In6Sc3Te (space group Cmc21), (100) surface by ML-r²SCAN → work function φ 3.98 eV
distorted perovskite calcium hafnium sulfide, P_S center by ML-r²SCAN with HSE06 band edges (remark: further charges may be stable) → E(+/0) - E_VBM 0.88 eV